This document contains no calculations or measurements, only machine-learned estimates of what each named method would give. Some random noise has been added.

If you need the overall cluster binding energy (all species neutral, positive when more stable than the fully separated parts) for a vacancy whose nearest neighbours include one Ge and three Mg in silicon, ML-HSE06 gives 5.6 eV.
For a system consisting of a complex of one vacancy and two Be and one Mg on adjoining lattice sites in Ge (Fd-3m), the ML-HSE06 overall cluster binding energy (all species neutral, positive when more stable than the fully separated parts) is 3.0 eV.
Within the ML-HSE06 approximation, the defect-pair binding energy for SiGe with a single S atom replacing Si sitting right next to Ca on the Si sublattice (remark: all defects neutral) takes the value 1.66 eV.
Applied to an interstitial Ni atom adjacent to Be on the Si sublattice in SiGe, ordered as zinc blende (the real alloy is random), ML-HSE06 gives the neutral binding energy (referenced to the two isolated neutral defects, positive if pairing is favoured) as about 1.8 eV.
For the first-neighbour pair formed by Ti on a host lattice site and the Mn_i defect in germanium, the pairing energy (isolated neutral defects minus neutral pair, positive if bound) expected from ML-HSE06 is about 2.7 eV.
The short answer is that the ML-HSE06 pairwise binding energy for a complex of an interstitial Sc atom and Ca on a host lattice site at nearest-neighbour separation in silicon (remark: all defects neutral) is 3.1 eV.
